According to ML-r2SCAN, amorphous B79H21 at 2.133 g/cm³ (remark: a learned potential made the glass) has a static k value of 13.0. According to ML-r2SCAN, melt-quenched amorphous Ge14.6Ti8.8Nb5.5Hf3.6O67.6 (remark: a learned potential made the glass) has a static k value of 12.7. According to ML-r2SCAN, amorphous Si52Al29Y19 oxynitride with 90% N (remark: a learned potential made the glass) has a static k value of 11.9. According to ML-r2SCAN, melt-quenched amorphous Ga22.3B20Sr3.2O30N24.5 (remark: a learned potential made the glass) has a static k value of 9.4. According to ML-r2SCAN, melt-quenched amorphous Hf35.7Al4.9O20.8N38.6 (remark: a learned potential made the glass) has a static k value of 24.3. At the ML-r2SCAN level, melt-quenched amorphous In23.5Ga6.5Zn6.5Te4O59.5 (remark: a learned potential made the glass) shows a static k value of 15.4. According to ML-r2SCAN, amorphous Zn50Sb50 oxide (remark: a learned potential made the glass) has a static k value of 14.9. At the ML-r2SCAN level, melt-quenched amorphous Zr17.7Ba9.9Nb7.8O64.7 (remark: a learned potential made the glass) shows a static k value of 18.7. At the ML-r2SCAN level, melt-quenched amorphous Si26.3La7Zn1.8O64.9 (remark: a learned potential made the glass) shows a static k value of 7.6. At the ML-r2SCAN level, amorphous Mo96Al4 oxide (remark: a learned potential made the glass) shows a static k value of 12.7. At the ML-r2SCAN level, amorphous Ta42Ge30Ag28 oxide (remark: a learned potential made the glass) shows a static k value of 14.9. According to ML-r2SCAN, melt-quenched amorphous Al33.9Ge10.7O21.6N33.8 (remark: a learned potential made the glass) has a static k value of 10.3. At the ML-r2SCAN level, melt-quenched amorphous Ti22.2Nb11.4O53.1N13.3 (remark: a learned potential made the glass) shows a static k value of 32.7. According to ML-r2SCAN, melt-quenched amorphous indium-silicon-arsenic (21 at.% In, 73 at.% Si and 6 at.% As) (remark: a learned potential made the glass) has a static k value of 17.9. According to ML-r2SCAN, melt-quenched amorphous B0.622C0.134N0.244:H (18 at.% H, 1.921 g/cc) (remark: a learned potential made the glass) has a static k value of 7.15. At the ML-r2SCAN level, melt-quenched amorphous germanium-arsenic-selenium (48 at.% Ge, 27 at.% As and 25 at.% Se) (remark: a learned potential made the glass) shows a static k value of 20.8. According to ML-r2SCAN, amorphous Si67Y33 oxynitride with 59% N (remark: a learned potential made the glass) has a static k value of 12.1. At the ML-r2SCAN level, amorphous Al78B22 oxynitride with 55% N (remark: a learned potential made the glass) shows a static k value of 8.7. At the ML-r2SCAN level, melt-quenched amorphous Zr31.4Sc2.4O66.3 (remark: a learned potential made the glass) shows a static k value of 24.0. According to ML-r2SCAN, melt-quenched amorphous In25.5Zn10.7Ge4.9O58.8 (remark: a learned potential made the glass) has a static k value of 14.7. According to ML-r2SCAN, melt-quenched amorphous Zr18.3Hf12.5La3O66.2 (remark: a learned potential made the glass) has a static k value of 22.3. At the ML-r2SCAN level, melt-quenched amorphous antimony-tellurium-selenium-sulfur (41 at.% Sb, 20 at.% Te, 9 at.% Se and 30 at.% S) (remark: a learned potential made the glass) shows a static k value of 33.2. According to ML-r2SCAN, melt-quenched amorphous silicon-selenium-oxygen-hydrogen (57 at.% Si, 13 at.% Se, 9 at.% O and 21 at.% H, 2.292 g/cc) (remark: a learned potential made the glass) has a static k value of 11.5. According to ML-r2SCAN, melt-quenched amorphous Bi32.6Pb9.2O58.2 (remark: a learned potential made the glass) has a static k value of 23.0.